Estimated by a model fitted to DFT

Crystal; Symmetry; System; Theory; Result
m-HfO2; -; Li_Hf–V_Hf complex; ML-estimated HSE06; pairing energy for EF at midgap (> 0 is attractive) -1.51 eV
wurtzite GaN; -; Al_Ga–As_Ga complex; ML-estimated HSE06; pairing energy for Al_Ga^× + As_Ga^•• -> (Al_Ga-As_Ga)^•• (> 0 is attractive) -0.03 eV
β-Si3N4; -; P_N–Sr_Si complex; surrogate HSE06; pairing energy for P_N^• + Sr_Si^× -> (P_N-Sr_Si)^• (> 0 is attractive) 2.96 eV
HfSiO4; I4_1/amd; Cl_O–N_i complex; ML-predicted HSE06; pairing energy for Cl_O^• + N_i^• -> (Cl_O-N_i)^•• (> 0 is attractive) -0.26 eV
Si-I; -; S_Si–Li_i complex; ML-estimated HSE06; pairing energy for EF at midgap (> 0 is attractive) 0.35 eV
beta-Ga2O3; C2/m; Cl_O–Li_Ga complex; ML-predicted HSE06; pairing energy for Cl_O^• + Li_Ga^× -> (Cl_O-Li_Ga)^• (> 0 is attractive) 1.2 eV
cubic BN; -; F_N–Nb_B complex; estimated HSE06; pairing energy for neutral defects (> 0 is attractive) 3 eV
4H-SiC; P6_3mc; Mg_Si–Mo_Si complex; ML-predicted HSE06; pairing energy for Mg_Si′ + Mo_Si^•• -> (Mg_Si-Mo_Si)^• (> 0 is attractive) 1.23 eV
bixbyite In2O3; -; Cl_O–Hf_In complex; ML-predicted HSE06; pairing energy for Cl_O^• + Hf_In^• -> (Cl_O-Hf_In)^•• (> 0 is attractive) -0.63 eV
theta-Al2O3; -; Ge_Al–Na_i complex; ML-predicted HSE06; pairing energy for Ge_Al^• + Na_i^• -> (Ge_Al-Na_i)^•• (> 0 is attractive) -0.53 eV
alpha-quartz SiO2; P3221; Br on O's site next to C on O's site; ML-estimated HSE06; pairing energy for neutral defects (> 0 is attractive) 3.35 eV
monoclinic ZrO2; -; Ag_Zr–Li_i complex; estimated HSE06; pairing energy for neutral defects (> 0 is attractive) 4.97 eV
zincblende SiGe; F-43m; Sn_Ge–N_i complex, ordered alloy phase; estimated HSE06; pairing energy for neutral defects (> 0 is attractive) 0.17 eV
InGaZnO4; P2/m; Fe on Zn's site next to a vacancy of Ga, an ordered alloy; ML-HSE06; pairing energy for Fe_Zn^•• + V_Ga^× -> (Fe_Zn-V_Ga)^•• (> 0 is attractive) 0.41 eV
sinoite (Si2N2O); -; K_Si–P_Si complex; estimated HSE06; pairing energy for K_Si′ + P_Si^• -> (K_Si-P_Si)^× (> 0 is attractive) 1.66 eV
HfZrO4; Pc; Ga on Hf's site next to interstitial Be, an ordered alloy; surrogate HSE06; pairing energy for Ga_Hf^× + Be_i^•• -> (Ga_Hf-Be_i)^•• (> 0 is attractive) 0.64 eV